Learned estimates of DFT results for possibly hypothetical materials

With ML-hybrid DFT (HSE06), we obtain for the (001) surface of Ba5Bi2O9(O2) (No. 5) (from the bulk band edges) an ionization energy of 4.12 eV.

Calculations on the InP0.8125As0.1875/Al0.875Ga0.125As0.0625Sb0.9375 heterojunction, pseudomorphic on InP(001) with ML-HSE06 + spin-orbit coupling (remark: this method failed a lab check) yield an electron barrier from the first layer into the second of 0.68 eV.